Surrogate-model predictions

surrogate r²SCAN+rVV10 gives P63/mmc Cd(10-10) on P6322 Ni3N(11-21) a work of separation of 2.53 J/m².
surrogate r²SCAN+rVV10 predicts that P63/mmc BaAgSb(10-12) on Pnma BaBr2(101) has a work of separation of 0.72 J/m².
surrogate r²SCAN+rVV10 predicts that Pm-3m MgPd(110) on P63/mmc La(0001) has a work of separation of 2.12 J/m².
surrogate r²SCAN+rVV10 predicts that hexagonal Os (0001)/rhombohedral Ti5Al2C3 (0001) has a work of separation of 5.7 J/m².
surrogate r²SCAN+rVV10 gives Imma MgB7(011) on R-3 ZnPtF6(01-12) a work of separation of 1.99 J/m².
surrogate r²SCAN+rVV10 gives orthorhombic MgSiN2 (100)/orthorhombic CsO (011) a work of separation of 0.63 J/m².
surrogate r²SCAN+rVV10 predicts that Ga (010) deposited on LiTaO3 (10−10) (remark: this method failed a lab check: a work of adhesion's change between two substrates) has a work of separation of 0.74 J/m².
surrogate r²SCAN+rVV10 gives cubic BaF2 (110)/cubic K3OI (110) a work of separation of 0.54 J/m².
surrogate r²SCAN+rVV10 gives cubic Sr3SnO (100)/orthorhombic Ag2SeO4 (111) (remark: this method failed a lab check: work of separation) a work of separation of 2.86 J/m².
surrogate r²SCAN+rVV10 predicts that cubic K2Te (111)/rhombohedral CuAlO2 (01-12) has a work of separation of 0.32 J/m².
surrogate r²SCAN+rVV10 predicts that tetragonal Cu2HgSiTe4 (001)/rhombohedral NaRhO2 (10-14) has a work of separation of 0.86 J/m².
surrogate r²SCAN+rVV10 predicts that Cmcm VB(010) on R-3m KLuS2(10-11) (remark: this method failed a lab check: work of separation) has a work of separation of 1.08 J/m².
surrogate r²SCAN+rVV10 gives orthorhombic VB (001)/cubic BN (110) (remark: this method failed a lab check: work of separation) a work of separation of 2.43 J/m².
surrogate r²SCAN+rVV10 gives I4/mmm TiAl3(001) on R-3 TiNb3O6(10-11) (remark: this method failed a lab check: work of separation) a work of separation of 1.93 J/m².
surrogate r²SCAN+rVV10 predicts that tetragonal Nb5Te4 (100)/cubic Pt (111) has a work of separation of 2.2 J/m².
surrogate r²SCAN+rVV10 gives Fd-3m Si(100) on P4/nmm CaHI(001) a work of separation of 0.28 J/m².
surrogate r²SCAN+rVV10 gives cubic YbHg (110)/orthorhombic RuSb2 (010) (remark: this method failed a lab check: work of separation) a work of separation of 1.73 J/m².
surrogate r²SCAN+rVV10 gives cubic MgO (100)/rhombohedral CuCrO2 (1-102) a work of separation of 1.71 J/m².
surrogate r²SCAN+rVV10 predicts that orthorhombic SrCaSi (100)/rhombohedral Ga2O3 (10-11) has a work of separation of 2.37 J/m².
surrogate r²SCAN+rVV10 predicts that hexagonal NbB2 (0001)/cubic Co (110) has a work of separation of 4.68 J/m².
surrogate r²SCAN+rVV10 gives cubic NdZn (111)/trigonal Ti3O (0001) a work of separation of 3.27 J/m².
surrogate r²SCAN+rVV10 predicts that I41md TaP(103) on Fm-3m CaF2(111) (remark: this method failed a lab check: work of separation) has a work of separation of 0.55 J/m².
surrogate r²SCAN+rVV10 predicts that cubic BaNbO3 (100)/tetragonal BaS3 (100) (remark: this method failed a lab check: work of separation) has a work of separation of 1.53 J/m².
surrogate r²SCAN+rVV10 predicts that tetragonal Hf3Ge2 (110)/monoclinic MoO2 (10-1) has a work of separation of 3.46 J/m².
surrogate r²SCAN+rVV10 gives hexagonal Ru7B3 (0001)/trigonal Ni2In3 (0001) a work of separation of 3.35 J/m².
surrogate r²SCAN+rVV10 predicts that cubic YPd3 (111)/hexagonal WC (10-11) has a work of separation of 3.35 J/m².
surrogate r²SCAN+rVV10 predicts that hexagonal CuI (10-10)/orthorhombic GeS (100) has a work of separation of 0.35 J/m².
surrogate r²SCAN+rVV10 gives Fm-3m HfN(100) on P63/mmc Be(10-10) a work of separation of 2.54 J/m².
surrogate r²SCAN+rVV10 gives cubic Pt (100)/cubic YN (100) (remark: this method failed a lab check: work of separation) a work of separation of 2.67 J/m².
surrogate r²SCAN+rVV10 gives cubic Cu (100)/trigonal MgI2 (0001) (remark: this method failed a lab check: work of separation) a work of separation of 0.35 J/m².
surrogate r²SCAN+rVV10 predicts that Sr (111) deposited on TaN-terminated ε-TaN-structured TaN (11−21) (remark: this method has passed no lab check, and failed one on pairs that react) has a work of separation of 1.96 J/m².
surrogate r²SCAN+rVV10 gives tetragonal La2Pd2O5 (110)/orthorhombic SiSe2 (100) a work of separation of 0.55 J/m².